Estimates, from a fitted model

For each compound: ML-estimated volume per atom [Å^3]; ML-estimated θ_D [kelvin]; ML-estimated thermal conductivity [W/(m K)]
LuBr3 (C2/m) | 33.3 134 1.5
NaCd2 | 24.4 188 46
LiCo0.95Sc0.05F4 (P21/c) | 10.81 423 3.2
PrTiSi | 21.8 316 3.8
SrY2Si4O12 | 12.95 526 2.4
BAsF6 (P21/c) | 14.38 203 1.5
ClPbReS4 | 23.4 166 1.2
FeGa4 | 16.35 373 13
C7H5I2O2Te | 15.69 177 1.9
Ca3PBr3 | 29.0 280 2.1
H4AuO2F3 | 10.55 234 1.6
AgSn2N4H3 | 12.01 308 3.4
CeGe2Os2 | 18.24 253 12
Ag5In2Te6 | 30.3 133 0.47
GaPH12Sn3 | 14.65 208 1.6
YFe2ClO4 | 13.72 412 5.6